ML-r²SCAN gives La6C2Ge in C2/m a mean atomic volume of 28 Å³/atom.